crystal	symmetry	functional	remark	result
MgScCCl	P-3m1	ML-HSE06 hybrid DFT	-	estimated bandgap energy 1.76 eV
Cr3Ti/amorphous Al2O3 gate stack, with 4.5 interfacial O atoms per nm²	-	ML-r2SCAN meta-GGA	a learned potential made the glass	work of adhesion Wad for rigid separation 2.53 J/m2